Output of a DFT surrogate (not calculations).

| formula | method | unrelaxed work of separation [J/m²] |
|---|---|---|
| ZrS3 monolayer supported on Bi(01-12) | ML-r2SCAN+rVV10 | 0.33 |
| SnS monolayer supported on ZrSiTe | ML-r2SCAN+rVV10 | 0.33 |
| HfS2 monolayer supported on TiSe2 | ML-r2SCAN+rVV10 | 0.26 |
| SnO monolayer supported on Pt(110) | ML-r2SCAN+rVV10 | 2.98 |
| arsenene monolayer supported on Ag(110) | ML-r2SCAN+rVV10 | 0.84 |
| MoSi2N4 monolayer supported on Re(0001) | ML-r2SCAN+rVV10 | 0.48 |
| SnO monolayer supported on graphite | ML-r2SCAN+rVV10 | 0.22 |
| arsenene monolayer supported on Sn(101) | ML-r2SCAN+rVV10 | 0.39 |
| HfSe2 monolayer supported on Cr(110) | ML-r2SCAN+rVV10 | 1.88 |
| monolayer HfSe2 on TiN(100) | ML-r2SCAN+rVV10 | 0.90 |
| SnSe monolayer supported on As(0001) | ML-r2SCAN+rVV10 | 0.37 |
| TiS3 monolayer supported on Ti2CCl2 | ML-r2SCAN+rVV10 | 0.28 |
| PtSe2 monolayer supported on NbSe2 | ML-r2SCAN+rVV10 | 0.31 |
| WSSe monolayer (Se side down) supported on CoSi2(111) | ML-r2SCAN+rVV10 | 0.37 |
| WSSe monolayer (Se side down) supported on Co(0001) | ML-r2SCAN+rVV10 | 0.94 |
| PdSe2 monolayer supported on HfN(100) | ML-r2SCAN+rVV10 | 3.71 |
| PbI2 monolayer supported on Sb(01-12) | ML-r2SCAN+rVV10 | 0.23 |
| BiOCl monolayer supported on graphite | ML-r2SCAN+rVV10 | 0.25 |
| ZrNCl monolayer supported on Re(10-10) | ML-r2SCAN+rVV10 | 0.56 |
| phosphorene monolayer supported on Sb(0001) | ML-r2SCAN+rVV10 | 0.31 |
| MoS2 monolayer supported on Ni(100) | ML-r2SCAN+rVV10 | 1.78 |
| α-In2Se3 monolayer (octahedral In down) supported on HfTe2 | ML-r2SCAN+rVV10 | 0.29 |
| PdS2 monolayer supported on Zn(0001) | ML-r2SCAN+rVV10 | 0.48 |
| GaSe monolayer supported on Cu3Au(111) | ML-r2SCAN+rVV10 | 0.56 |